formula & symmetry & theory & result \\
\hline
SrLaZn2Cu & No. 53 & ML-r2SCAN & permittivity at 633 nm (ε1) -10 \\
NaYHfS4 & No. 74 & ML-r²SCAN shifted to the HSE06 gap & birefringence at long wavelengths 0.09 \\
FrAtCl4 & No. 15 & ML-r²SCAN+rVV10 shifted to the HSE06 gap & birefringence at 589 nm 0.4 \\
UCr2CoIr2Au & No. 62 & ML-r2SCAN & bulk over shear modulus 2.3 \\
Y2Au3Al4Ge2 & No. 65 & ML-r2SCAN & width of hyperbolic range 0.00 eV \\
ScNi3CuC & No. 191 & ML-r2SCAN & wavelength (dip in reflectance) 484 nm \\
Sn4Te3I2 & C2/m & ML-r²SCAN shifted to the HSE06 gap+SOC & efficiency of an ideal solar cell 0.5 μm thick by direct absorption 10 % \\
FePd7Be8 & No. 214 & ML-r2SCAN & interband ε2 (5 eV) 6.2 \\
Hg2Co3O8 & No. 12 & ML-r²SCAN+U+rVV10 & magnetic moment 0.00 μB per atom \\
CeSn9Sb2H9O18 & Pmc21 & ML-r²SCAN+U shifted to the HSE06 gap & birefringence at long wavelengths 0.06 \\
ScZr3Fe & No. 62 & ML-r2SCAN & resistivity times mean free path along worst axis 38 ×10⁻¹⁶ Ω m² \\
EuW & No. 123 & ML-r2SCAN & interband ε2 (1.5 eV) 21 \\
W2HfTe4 & No. 12 & ML-r²SCAN+rVV10 & transverse sound speed 2.1 km/s \\
KBaSb3AsPt4 & P3 & ML-r2SCAN & predicted band gap with spin-orbit coupling 0.0 eV \\
AgAuI2Cl2 & No. 15 & ML-r²SCAN+rVV10 shifted to the HSE06 gap & onset of direct absorption at 1 per μm 1.5 eV \\
Cs2Se3 & No. 36 & ML-r²SCAN+rVV10 and r²SCAN & largest harvesting figure 0.5 GPa \\